Calculated results with some random noise added

| Formula | Case | Functional | Result |
|---|---|---|---|
| silicon | Ga_Si-In_Si pair | approximate HSE06 | binding energy (positive if they attract) (Ga_Si(-1) + In_Si(0) → Ga_Si–In_Si(-1)) 1.14 eV |
| zinc-blende GaAs | beryllium on the gallium site paired with substitutional silicon on the gallium sublattice | approximate HSE06 | pair binding energy (Be_Ga(-1) + Si_Ga(+1) → Be_Ga–Si_Ga(0)) 0.3 eV |